Estimates, from a fitted model

# ML-estimated band-gap energy [eV]; ML-estimated volume modulus [GPa]; ML-estimated characteristic Debye temperature [K]
Sb₁.₈₉Cu₀.₁₁S₃ = 1.46, 27.8, 215
BaKGaO₃ = 4.51, 68, 321
CrCoO₃ = 1.30, 173, 534
ordered InSb₀.₈P₀.₂ = 0.24, 52, 214
SrLiCo3SbSe6 = 0.71, 44.5, 223
K₃LaGe₂Au₂S₈ = 2.53, 24.7, 185
Ga₁.₃Sb₀.₇Te₀.₃ = 0.71, 52, 248
Zn(ClO₃)₂ = 6.94, 20.9, 272
CdIn4As4S = 0.59, 58, 226
La₀.₉₇Y₀.₀₃Mg₂H₇Pd = 1.04, 61, 426
Cu0.85Ca0.15O = 1.19, 116, 356
Mn(PSe2)2 = 1.79, 26.6, 187
Mg₂VN₃ = 2.48, 117, 619
Ni₂Mg(NO₃)₂ = 2.97, 77, 456
K₂SrZnSn₂S₇ = 2.75, 25.1, 217
Ba₂.₉Mg₀.₁In₂P₄O₁₆ = 4.01, 67, 379
AgCaAlSe₃ = 2.51, 48.0, 226
Cr6GaNi3AgSe14 = 0.57, 68, 249
CsSi3As3 = 1.61, 24.7, 222
K0.97Na0.03SmGeSe4 = 2.21, 23.6, 179
BaDy₂ZnTeSe₄ = 1.76, 51, 215
B₃KS₁₀Sb₂ = 2.51, 18.5, 223
CoGeTe₀.₉Se₀.₁ = 0.33, 103, 371
Pb0.97Al0.03Te = 0.36, 40.3, 167
K₃Ga₂.₉₄Al₀.₀₆As₄ = 1.16, 35.8, 238
Ti0.32Sn0.68O = 0.65, 60, 356
Li₀.₉Na₀.₁MgAs = 1.44, 45.4, 406
Zn2NF = 3.28, 104, 374
Ge₀.₆Si₀.₄O₂ = 6.32, 48.4, 443
Hg₃Pt₀.₀₂Te₁.₉₈Cl₂ = 2.58, 25.1, 114
Ba₂.₇₅Cd₀.₂₅Zr₂S₇ (P4₂/mnm) = 1.50, 65, 278
Tl₃Te₅Ag = 0.30, 32.4, 120